# ML estimates (not calculations)

| crystal | functional | remark | interfacial work of separation [J/m²] |
|---|---|---|---|
| film of niobium (110) on B-ended tantalum diboride (0001) | ML-r²SCAN+rVV10 | this method failed a lab check | 5.46 |
| film of osmium (0001) on YLF (101) | ML-r²SCAN+rVV10 | this method failed a lab check | 0.53 |
| film of osmium (0001) on WSi-ended pentatungsten trisilicide (110) | ML-r²SCAN+rVV10 | this method failed a lab check | 5.45 |
| film of lithium (110) on magnesium oxide (001) | ML-r²SCAN+rVV10 | this method failed a lab check | 0.59 |